Surrogate-model predictions

Within surrogate HSE06 hybrid DFT, Co migration by the interstitial mechanism in ZrO2 [P21/c] (monoclinic, charge +2) is found to have a migration barrier of 3.1 eV.
Within surrogate HSE06 hybrid DFT, migration of the Mg_Si–V_Si pair in 4H-silicon carbide [No. 186] (+2 charge state) is found to have a migration barrier of 5 eV.
Cl migration by the vacancy mechanism in La2O3 [P-3m1] (hexagonal, on O's site, paired with a vacancy of O, charge -1) was studied in ML-estimated HSE06 hybrid DFT, where its migration barrier equals 2.78 eV.
Within ML-predicted r2SCAN meta-GGA, Ag diffusing interstitially in ordered zincblende GaInAs₂ [No. 115] (+2 charge state) is found to have a migration barrier of 0.54 eV.
Co diffusing interstitially in zincblende zinc telluride [No. 216] (+1 charge state) was studied in ML-HSE06 hybrid DFT, where its migration barrier equals 0.44 eV.
Se diffusing interstitially in bixbyite yttrium oxide [No. 206] (-2 charge state) was studied in surrogate r2SCAN meta-GGA, where its migration barrier equals 1.56 eV.
Within ML-r2SCAN meta-GGA, S diffusing interstitially in rhombohedral yttrium oxyfluoride [No. 166] (+2 charge state) is found to have a migration barrier of 1.49 eV.
Sb migration by the vacancy mechanism in Si [Fd-3m] (diamond-cubic, on Si's site, paired with a vacancy of Si, charge 0) was studied in estimated HSE06 hybrid DFT, where its migration barrier equals 1.28 eV.
Within ML-r2SCAN meta-GGA, Sn diffusing interstitially in rhombohedral lithium tantalate [No. 161] (neutral) is found to have a migration barrier of 1.06 eV.
B diffusing interstitially in α-quartz silica [No. 154] (+1 charge state) was studied in ML-r2SCAN meta-GGA, where its migration barrier equals 1.5 eV.
Ge diffusing interstitially in zircon-type ZrSiO₄ [No. 141] (neutral) was studied in ML-r2SCAN meta-GGA, where its migration barrier equals 0.45 eV.
Within ML-r2SCAN meta-GGA, F migration by the interstitial mechanism in NiSi [Pnma] (orthorhombic) is found to have a migration barrier of 0.56 eV.
Migration of the C_O–V_O pair in tetragonal tin monoxide [No. 129] (neutral) was studied in ML-predicted HSE06 hybrid DFT, where its migration barrier equals 1.56 eV.
Migration of the Na_Ga–V_Ga pair in wurtzite gallium nitride [No. 186] (-5 charge state) was studied in estimated r2SCAN meta-GGA, where its migration barrier equals 2.23 eV.
Migration of the Nb_Be–V_Be pair in wurtzite beryllium oxide [No. 186] (-2 charge state) was studied in ML-predicted r2SCAN meta-GGA, where its migration barrier equals 2.53 eV.
Within estimated r2SCAN meta-GGA, N migration by the interstitial mechanism in Al2O3 [R-3c] (corundum, charge +1) is found to have a migration barrier of 2.52 eV.
Within ML-r2SCAN meta-GGA, Si migration by the vacancy mechanism in In2O3 [Ia-3] (bixbyite, on O's site, paired with a vacancy of O, charge 0) is found to have a migration barrier of 2.55 eV.
Si migration by the vacancy mechanism in ZnSe [F-43m] (zinc-blende, on Zn's site, paired with a vacancy of Zn, charge 0) was studied in ML-estimated r2SCAN meta-GGA, where its migration barrier equals 2.1 eV.
Migration of the C_As–V_As pair in zincblende gallium arsenide [No. 216] (+2 charge state) was studied in ML-estimated HSE06 hybrid DFT, where its migration barrier equals 2.22 eV.
Within ML-estimated HSE06 hybrid DFT, Co diffusing interstitially in orthorhombic yttrium fluoride [No. 62] (neutral) is found to have a migration barrier of 0.74 eV.
Within ML-estimated r2SCAN meta-GGA, Be migration by the vacancy mechanism in BN [F-43m] (zinc-blende, on B's site, paired with a vacancy of B, charge -4) is found to have a migration barrier of 2.91 eV.
P diffusing interstitially in ordered zincblende SiGe [No. 216] (neutral) was studied in ML-estimated r2SCAN meta-GGA, where its migration barrier equals 0.66 eV.
B migration by the vacancy mechanism in AlAs [F-43m] (zinc-blende, on Al's site, paired with a vacancy of Al, charge -3) was studied in estimated HSE06 hybrid DFT, where its migration barrier equals 2.25 eV.
Migration of the Hf_Ti–V_Ti pair in hcp titanium [No. 194] was studied in ML-predicted r2SCAN meta-GGA, where its migration barrier equals 0.7 eV.
Within ML-estimated HSE06 hybrid DFT, S diffusing interstitially in ordered ferroelectric HZO [No. 7] (neutral) is found to have a migration barrier of 0.92 eV.
Al migration by the interstitial mechanism in TiO2 [P42/mnm] (rutile, charge +1) was studied in ML-predicted r2SCAN meta-GGA, where its migration barrier equals 1.17 eV.
Mo migration by the vacancy mechanism in Ge [Fd-3m] (diamond-cubic, on Ge's site, paired with a vacancy of Ge, charge +2) was studied in ML-estimated r2SCAN meta-GGA, where its migration barrier equals 1.44 eV.
Within ML-predicted r2SCAN meta-GGA, diffusion of Zn-site K via Zn vacancies in wurtzite zinc monoxide [P63mc, No. 186] (triply negative) is found to have a migration barrier of 1.54 eV.
Migration of the Mo_Ta–V_Ta pair in rocksalt tantalum carbide [No. 225] was studied in ML-predicted r2SCAN meta-GGA, where its migration barrier equals 5.02 eV.
Within ML-r2SCAN meta-GGA, Pt diffusing interstitially in fluorite-type calcium fluoride [No. 225] (neutral) is found to have a migration barrier of 1.06 eV.
Fe diffusing interstitially in polar orthorhombic hafnium oxide [No. 29] (+3 charge state) was studied in ML-estimated HSE06 hybrid DFT, where its migration barrier equals 2.74 eV.
Within ML-predicted r2SCAN meta-GGA, Pt migration by the vacancy mechanism in TiSi2 [Fddd] (C54, on Si's site, paired with a vacancy of Si) is found to have a migration barrier of 1.36 eV.